Estimated by a model fitted to DFT

* monoclinic HfO2, Mg on Hf's site next to P on Hf's site: ML-HSE06 fixed-charge binding energy (q = -3) 0.11 eV
* α-Al2O3, complex of yttrium at an aluminum site and a chlorine interstitial: ML-predicted HSE06 (remark: shallow levels aren't counted) energy of the +2/+1 transition above the valence band top 0.5 eV
* quartz (SiO2) [P3221], nearest-neighbour configuration of one B atom in place of a host Si atom and the As_Si substitutional defect: surrogate HSE06 energy released by the reaction As_Si(+1) + B_Si(0) → As_Si–B_Si(+1) 0.28 eV
* diamond-cubic Ge, complex of Al on the Ge site and a Fe interstitial: estimated HSE06 complex binding energy with E_F at mid-gap 0.55 eV
* HfZrO4 [Pc], Al on Hf's site next to P on Hf's site, an ordered alloy: estimated HSE06 (remark: shallow levels aren't counted) ε(+2/+1) − E_V 0.62 eV
* silicon, Fe at an interstitial site in the first coordination shell of interstitial Co: estimated HSE06 binding energy (positive if they attract) (between neutral defects) 0.34 eV
* rutile GeO2 [P42/mnm], Ag on Ge's site next to Ga on Ge's site: estimated HSE06 (remark: shallow levels aren't counted) position of the +1/0 level above the VBM 0.15 eV
* 4H-SiC [P63mc], Li_i interstitial next to interstitial nitrogen: ML-predicted HSE06 association energy for Li_i(+1) + N_i(-1) → Li_i–N_i(0) 1.93 eV
* cubic Sc2O3 [Ia-3], P_O-Co_i complex: ML-predicted HSE06 energy gain upon P_O(+2) + Co_i(+2) → P_O–Co_i(+4) -0.01 eV
* β-Si3N4, Si on N's site next to Y on Si's site: ML-predicted HSE06 binding energy (positive if they attract) (Si_N(-1) + Y_Si(-1) → Si_N–Y_Si(-2)) -0.69 eV
* rhombohedral LaAlO3 [R-3c], single N atom replacing O and Y on the La sublattice side by side: ML-estimated HSE06 (remark: shallow levels aren't counted) +4/+3 ionization level above the VBM 0.48 eV
* Si2N2O [Cmc21], Ca on Si's site next to Sr on Si's site: estimated HSE06 (remark: shallow levels aren't counted) transition level above valence band (-2/-3) 3.36 eV
* h-BN [P63/mmc], Lu at a site normally held by B adjacent to the C-on-N substitution: surrogate HSE06 binding energy of the -1 complex 0.16 eV
* zinc-blende InP [F-43m], Zn on In's site next to interstitial Ni: ML-HSE06 binding energy when E_F lies at mid-gap 0.35 eV
* C [Fd-3m], complex of a Sr_C substitution and a Co atom at an interstitial site: ML-predicted HSE06 (remark: shallow levels aren't counted) location of ε(+1/0) above the valence band edge 1.76 eV
* β-Ga2O3, nickel on the gallium site paired with a cobalt interstitial: ML-estimated HSE06 binding energy (positive if they attract) (Ni_Ga(+1) + Co_i(+2) → Ni_Ga–Co_i(+3)) -0.54 eV
* zinc-blende SiGe, Cd atom occupying a Si site next to S at a Si site, an ordered alloy: surrogate HSE06 pair binding energy (Cd_Si(-2) + S_Si(+1) → Cd_Si–S_Si(-1)) 0.78 eV
* zinc-blende GaAs, diffusing C interstitials, q = -2: ML-estimated r2SCAN hopping barrier for long-range diffusion 1.05 eV
* wurtzite ZnO, N on O's site next to S on O's site: ML-HSE06 binding energy associated with N_O(+1) + S_O(0) → N_O–S_O(+1) 0.74 eV
* bixbyite In2O3 [Ia-3], 1NN complex of the Li_In substitutional defect with the F_i defect: estimated HSE06 binding energy (positive if they attract) (Li_In(-1) + F_i(-1) → Li_In–F_i(-2)) 0.4 eV
* α-BeO, interstitial H atom with Na occupying one Be site as its nearest neighbour: ML-HSE06 pair binding energy at total charge -2 -0.4 eV
* wurtzite AlN, Br_N-K_i complex: ML-HSE06 binding energy, neutral complex from neutral partners 0.7 eV
* hexagonal La2O3, 1NN complex of substitutional As on the O site with an extra H atom between lattice sites: surrogate HSE06 energy lowering upon pairing, As_O(+7) + H_i(+1) → As_O–H_i(+8) -0.81 eV
* rock-salt MgO, interstitial Co next to interstitial Mn: surrogate HSE06 binding energy (positive if they attract) (Co_i(-1) + Mn_i(0) → Co_i–Mn_i(-1)) 0.8 eV
* cubic BAs, Ga_As substitution paired with the boron vacancy: estimated HSE06 (remark: shallow levels aren't counted) 0/-1 level, VBM-referenced 0.58 eV
* InGaZnO4 [P2/m], complex of Hf on the In site and a Li atom occupying an In site, an ordered alloy: ML-HSE06 stabilization energy of the pair in Hf_In(+1) + Li_In(-2) → Hf_In–Li_In(-1) 0.92 eV
* rutile SnO2, extra Mn atom between lattice sites with Al on the Sn sublattice as its nearest neighbour: ML-estimated HSE06 neutral complex dissociation energy 2.99 eV
* wurtzite GaN, Te_N-V_N complex: estimated HSE06 (remark: shallow levels aren't counted) ε(+2/+1) above the valence band maximum 2.33 eV
* CaF2, Si on F moving with a neighbouring V_F with charge +6, fluorite-type: ML-predicted HSE06 diffusion barrier 2.77 eV